formula  symmetry  system  method  ΔE for site exchange of a nearby atom pair [eV]
Ba2Mn5Br14  C2/c, monoclinic  barium–manganese anti-site defect pair, charge: 0  ML-DFT (r2SCAN)  1.26